Estimates for ideal, clean interfaces

Pm-3m Ca3PN (110) covered by I41/amd YSi2 (001) / surrogate r2SCAN+rVV10 (remark: this method failed a lab check: work of separation) / work of separation W_sep: 1 J/m²
Pnma TiSi (001) covered by P63/mmc Cr2AlC (0001) / surrogate r2SCAN+rVV10 / work of separation W_sep: 4.26 J/m²
Pm-3m Ti3AlC(111) on Fm-3m PtIn2(111) / surrogate r2SCAN+rVV10 / work of separation W_sep: 2.53 J/m²
Fm-3m Pt(100) on Cmcm ScSi(010) / surrogate r2SCAN+rVV10 / work of separation W_sep: 4.62 J/m²
P3121 Se (10-10) covered by F-43m YPtSb (110) / surrogate r2SCAN+rVV10 / work of separation W_sep: 1.24 J/m²
P63/mmc SrCuAs (10-10) covered by I-43m Pd16S7 (110) / surrogate r2SCAN+rVV10 (remark: this method failed a lab check: work of separation) / work of separation W_sep: 1.82 J/m²
Pm-3m YPd3(100) on Pm-3m ScRh3(111) / surrogate r2SCAN+rVV10 / work of separation W_sep: 3.56 J/m²
Fm-3m Rh2P (100) covered by C2/m Sr2Ru3O10 (10-1) / surrogate r2SCAN+rVV10 / work of separation W_sep: 2.86 J/m²
P63/mmc PdTe (10-11) covered by P63/mmc AuSn (10-11) / surrogate r2SCAN+rVV10 / work of separation W_sep: 1.69 J/m²
Pm-3m AuZn(100) on P213 FeSi(100) / surrogate r2SCAN+rVV10 (remark: this method failed a lab check: work of separation) / work of separation W_sep: 3.43 J/m²
C2/c SnNb2O6 (100) covered by Fm-3m Pt (111) / surrogate r2SCAN+rVV10 (remark: this method failed a lab check: work of separation) / work of separation W_sep: 1.48 J/m²
Im-3m Fe (100) covered by P6/mmm VB2 (10-12) / surrogate r2SCAN+rVV10 / work of separation W_sep: 5.54 J/m²